# Values estimated by a neural network

ML-r2SCAN+rVV10 gives the Zr(0001)–single-layer GaSe interface an unrelaxed W$_{sep}$ of 4.6 J/m^2. ML-r2SCAN+rVV10 predicts that the Ru(0001)–single-layer GeSe interface has an unrelaxed W$_{sep}$ of 2.5 J/m^2. ML-r2SCAN+rVV10 predicts that monolayer SnO on PtTe2 has an unrelaxed W$_{sep}$ of 0.2 J/m^2. ML-r2SCAN+rVV10 predicts that the NiSi$_2$(110)–single-layer BiOBr interface has an unrelaxed W$_{sep}$ of 0.3 J/m^2. ML-r2SCAN+rVV10 gives monolayer WSi2N4 on TaC(100) an unrelaxed W$_{sep}$ of 0.4 J/m^2. ML-r2SCAN+rVV10 gives the NiSi$_2$(111)–single-layer Bi$_2$Se$_3$ interface an unrelaxed W$_{sep}$ of 0.5 J/m^2. ML-r2SCAN+rVV10 gives monolayer BiOBr on TiS2 an unrelaxed W$_{sep}$ of 0.2 J/m^2. ML-r2SCAN+rVV10 gives monolayer SnS2 on Ti2CCl2 an unrelaxed W$_{sep}$ of 0.2 J/m^2.